Properties predicted by machine learning for materials that may not exist

an ML model of a dielectric-dependent hybrid + SOC run on La0.5Bi0.5Al0.25Sc0.75O3/KNbO3 heterojunction, pseudomorphic on SrZr0.75Sn0.25O3(001) (remark: this method failed a lab check) finished: electron barrier from the first layer into the second = -1.44 eV
ML-r²SCAN run on Mn7O12Sc (Pmm2, no. 25), neutral vacant O site (Vac_O), oxygen-rich environment finished: formation energy = 3.08 eV
ML-r²SCAN run on Al2OSc6 (P-3m1, no. 164) finished: estimated band gap = 0.00 eV
ML-r²SCAN run on As2CaGeO8 (001) (C2/m, no. 12), from the bulk band edges finished: ionization energy = 5.49 eV
ML-r²SCAN run on Cd3Ga2S6 (Fdd2, no. 43) finished: shear modulus = 19.1 GPa
ML-HSE06 run on InSbSr2Te5 (Cmc2_1, no. 36) finished: estimated band gap = 1.15 eV
ML-LDA run on Ba2Ga2Pt9Rh4Y (Pmma, no. 51) finished: shear modulus = 68 GPa
ML-r²SCAN run on In2Pd (Pnma, no. 62) finished: plasma frequency = 5.70 eV
ML-r²SCAN run on La5MgZn2 (Ibam, no. 72) finished: estimated band gap = 0.00 eV
ML-r²SCAN run on Cu3O8Si2Zn (I-42d, no. 122) (remark: without LO-TO splitting) finished: highest zone-center phonon frequency = 976 cm-1
ML-r²SCAN run on CaO3Zr (Cmcm, no. 63) finished: electronic permittivity by r2SCAN = 4.22
ML-r2SCAN+U run on AgF7K2Mn2 (I4/mmm, no. 139) finished: mean electron effective mass = 0.56 m_e
ML-r²SCAN run on AlN6Ta3 (Cmcm, no. 63) finished: shear modulus = 103 GPa
ML-r²SCAN run on amorphous SiO2/HfO2 stack with an oxide layer whose cations are 75% scandium and 25% praseodymium (remark: a learned potential made the glass; this method failed a lab check; the HfO2 is largely crystalline) finished: threshold shift = -0.268 V
ML-BEEF-vdW, on RPBE's structures run on Sc5Rh4Si10 (P4/mbm), (110) surface finished: adsorption energy of H by BEEF-vdW = -0.51 eV
ML-r²SCAN run on MgRb6SSe3 (11-21) (P3m1, no. 156) finished: ionization energy = 2.74 eV
ML-r²SCAN run on ScTi7 (Fm-3m, no. 225) finished: plasma frequency = 3.77 eV
ML-r2SCAN+rVV10 run on 60.3SiO2·33.9BaO·5.8Al2O3 glass (remark: a learned potential made the glass) finished: formation energy = -3.16 eV/atom
ML-r2SCAN+D3 run on As25Sb24Te20Se31 glass (remark: a learned potential made the glass) finished: estimated gap without tail states = 1.26 eV
ML-r2SCAN with hybrid band edges run on GaN with an a-Sr0.7Al0.3S0.99N0.11 overlayer (remark: a learned potential made the glass; this method failed a lab check) finished: electron barrier = 1.35 eV
ML-r²SCAN run on BaSr3Hg4S2O6 (R3) finished: static dielectric constant = 12.3
ML-r2SCAN+rVV10 run on 48.7TiO2·47.7MgO·3.6La2O3 glass (remark: a learned potential made the glass) finished: density = 3.86 g/cm³
ML-HSE06 run on Al4C4Zr (I4/m, no. 87) finished: electronic permittivity = 10.1
ML-r2SCAN+rVV10 run on Ag(100)/1L WSSe (Se side down) contact finished: unrelaxed work of separation = 0.66 J/m²